ML-r2SCAN+rVV10 shifted to the HSE06 gap predicts that TlSrTeBr (space group R3m) has a c-axis refractive index at 589 nm of 2.5.